crystal & space group & method & ratio of absorption cross-section to particle volume for a small sphere suspended in water at wavelengths of 700 to 1350 nm [μm²/μm³] \\
\hline
Ca$_{8}$CPt$_{2}$Au & Cmmm, orthorhombic & ML-DFT-r2SCAN & 7.69 \\